In place of calculations or measurements, all entries below give a machine-learned model's estimate of what the named method would yield. Some random noise has been added.

For a single F interstitial attached to a vacancy decorated with four Si on adjacent substitutional sites in diamond-cubic Ge (Fd-3m), the ML-predicted HSE06 attachment energy (one extra neutral interstitial joining a neutral cluster, positive if bound) is about 1.63 eV.
Going by ML-predicted HSE06, the pair binding energy (positive = bound) for neutral pair from neutral constituents for the F<sub>Ge</sub>–Ta<sub>i</sub> pair in germanium should be 2.51 eV.
With the ML-predicted HSE06 functional, the Eb (positive = bound) for neutral pair from neutral constituents for titanium-site nickel adjacent to oxygen-site antimony (Ni_Ti–Sb_O) in rutile titania works out to about 3.49 eV.
In this work, the binding energy for neutral defects (energy cost of separating the pair) for the Hf_i–Fe_i pair in Ge at the ML-predicted HSE06 level is 2.0 eV.
We report the ML-predicted HSE06 pair binding energy (neutral pair from neutral constituents, > 0 is attractive) for substitutional Mn on the Si site adjacent to substitutional vanadium on the Si site in 4H-carborundum as 2.62 eV.
System: the Zn–O complex (Zn_{Ge}–O_{Ge}) in zincblende SiGe (alloy in an ordered configuration); functional: ML-predicted HSE06; binding energy (positive if they attract) (between neutral defects): about 0.9 eV.
The ML-predicted r²SCAN value of the energy of segregation (dopant at the optimal interface site minus dopant in the semiconductor) for one Cr atom in an interstitial position where a-Ti0.6Zn0.4O1.6 meets SiGe(001) (remark: an idealized interface; a learned potential made the glass) is -1.0 eV.
System: Zn(Ge)-Ag(i) in zincblende SiGe (ordered mixed crystal); functional: ML-predicted HSE06; binding energy (positive if they attract) (between neutral defects): 1.80 eV.
ML-predicted r²SCAN puts the separation energy per unit area (after relaxation, impurity kept on the side that minimizes the energy) for the Pt(001)/TeO2(101) interface after the addition of 1/3 ML of F (remark: not checked against measurements) at 0.1 J m-2.
With the ML-predicted HSE06 functional, the binding energy (positive if they attract) (between neutral defects) for Bi on O's site next to interstitial Sc in MgO (Fm-3m) works out to 6.94 eV.
